Learned estimates of DFT results for materials that may not exist (not calculations)

Calculations on PO2 (R-3m) with ML-r2SCAN+U shifted to the HSE06 gap yield an estimated onset above band gap of 0.236 eV.
With ML-r2SCAN+rVV10 shifted to the HSE06 gap, we obtain for TlInHgAsSe5 (C2/c) an estimated onset above band gap of 0.294 eV.
With ML-r2SCAN+rVV10 shifted to the HSE06 gap, we obtain for Rb8Bi2Te (Immm) an estimated onset above band gap of 0.303 eV.
Calculations on Ti11Ni2S5O33 (P2_12_12_1) with ML-r2SCAN+U shifted to the HSE06 gap yield an estimated onset above band gap of 0.109 eV.